Learned estimates of DFT results for known or invented materials.

ML-RPBE predicts that the (121) face of tetragonal Cu-Sc compound Cu3Sc2 (P4/m, no. 83) has a C adsorption energy (RPBE) of 1.66 eV.

an ML model of the study of adsorption in HSE06 (starting from r2SCAN's structures) gives the (001) face of tetragonal Sn3Mn9O16 (tin manganese oxide) (P-4m2, no. 115) a ΔE_N* (HSE06) of 1.84 eV.

ML-RPBE gives the (10-12) face of hexagonal TaCuSi (tantalum copper silicide) (P-62m, no. 189) an E_ads of CO (RPBE) of -1.61 eV.

ML-RPBE gives the (01-12) surface of Sc2CoZn3 (R-3m) an O adsorption energy (RPBE) of -2.49 eV.

ML-r²SCAN gives the (010) face of triclinic Y3Bi9AsP3S24 (P1, no. 1) a r2SCAN E_ad(CO) of -0.40 eV.

ML-RPBE gives the (102) face of tetragonal Ti5Si5Sb4Te (P4/n, no. 85) an O adsorption energy (RPBE) of -1.21 eV.

ML-r²SCAN gives the (111) face of cubic nickel (Fm-3m, no. 225) a H adsorption energy (r2SCAN) of -0.56 eV.

ML-RPBE gives the (131) surface of CuSn5 (Cmmm) an E_ads of CO (RPBE) of -0.20 eV.